| formula | symmetry | system | functional | remark | result |
|---|---|---|---|---|---|
| amorphous Si91Sc4Zr5 oxide | - | - | ML-r2SCAN+rVV10 | a learned potential made the glass | formation energy per atom -3.02 eV/atom |
| CdIn2S4 | Fd-3m | carriers: electrons | ML-HSE06 with spin-orbit coupling where it matters, over all directions | - | CBM effective mass 0.189 m0 |
| amorphous Si63Ge23S14 oxide | - | - | ML-r2SCAN+rVV10 | a learned potential made the glass | mass density 2.66 g cm⁻³ |
| cubic CdF2(111) with an orthorhombic CrSBr(001) overlayer | - | - | ML-r2SCAN+rVV10 with HSE06 band edges | - | valence-band offset (CrSBr minus CdF2) 2.27 eV |
| Ag2In2Te3S | C2 | Sn on In's site | ML-HSE | further charges may be stable | (+/0) charge transition level above the VBM 0.98 eV |
| P63/mmc Ti2AlC(0001) on Fddd RuAl2(001) | - | - | ML-r2SCAN+rVV10 with HSE06 band edges | this method failed a lab check | Schottky barrier height for electrons 0.80 eV |
| bilayer ZrNbTe4 | - | - | ML-r2SCAN+rVV10 | this method failed a lab check | work of separation W_sep 0.364 J/m2 |
| Sn3Ge3Pt2S16 | R3 | - | ML-r²SCAN | - | ε∞ 7.37 |
| BaGaO(AsO4) | C2/c | - | ML-r²SCAN | - | CBM effective mass 0.38 m0 |
| In deposited on F-terminated diamond(110) | - | - | ML-r²SCAN | - | γ_int -4.42 J/m2 |
| ZnAl2Se4 | I-42m | diffusion of interstitial Al, ion charge: 1, path: the easiest | ML-HSE06 on a learned potential's paths | - | migration energy ΔEm 1.13 eV |
| SrAc2Ga2TiO9 | P3m1 | - | ML-r²SCAN | - | elastic shear modulus 100 GPa |
| Nb3Ga2 on c-BN(110) | - | - | ML-r2SCAN with HSE06 band edges | this method failed a lab check | Schottky barrier height for electrons 2.99 eV |
| Ti2ReGe(1 1 0) surface | Ama2 | - | ML-GGA-PBEsol | - | surface energy per unit area 2.09 J/m2 |
| hexagonal Zr(10-10)/hexagonal MoS2(0001) stack | - | - | ML-r2SCAN+rVV10 | this method failed a lab check | W_sep 2.05 J/m2 |
| NaYGeO4 | Pnma | - | ML-r²SCAN | - | high-frequency dielectric constant ε∞ (r2SCAN) 3.04 |
| La2Zn3 | Cmcm | - | ML-PBEsol + SOC | - | resistivity ρ at 300 K 124 uOhm cm |
| ScPt3 | Pm-3m | - | ML-r²SCAN | - | elastic shear modulus 100 GPa |
| Ca3Ti2CN6 | C2/m | - | ML-r²SCAN | - | elastic shear modulus 82 GPa |
| Y-doped Mo at 750 K | - | - | ML-r²SCAN | - | grain-boundary segregation free energy ΔG_seg -1.42 eV |
| Li3Sn2PtBe6 | Immm | - | ML-r²SCAN | - | bulk modulus 81 GPa |
| CoZn13 deposited on diamond(111) | - | - | ML-r2SCAN with HSE06 band edges | this method failed a lab check | Schottky barrier height for electrons 4.33 eV |
| La7ThTa7SiO32 | P1 | - | ML-HSE | - | estimated Eg 4.99 eV |
| amorphous Nb84Si11Ti5 oxide | - | - | ML-r2SCAN+rVV10 | a learned potential made the glass | mass density 3.92 g cm⁻³ |